Within ML-r2SCAN and HSE06, AlWO4Cl (C2/m) is found to have a static dielectric constant ε_0 of 6.01.
Within ML-r2SCAN+rVV10 and HSE06, CrO₃₂P₃Pt₃Sn₉ (Pm) is found to have a static dielectric constant ε_0 of 9.7.